Machine-learning estimates for possibly hypothetical materials (not calculations):

Calculations on non-crystalline S0.55Se0.37Y0.08 with ML-r2SCAN+rVV10 (remark: a learned potential made the glass) yield an elastic modulus of 13 GPa. With ML-r2SCAN+rVV10, we obtain for amorphous B54Al46 oxynitride with 21% N (remark: a learned potential made the glass) an elastic modulus of 107 GPa.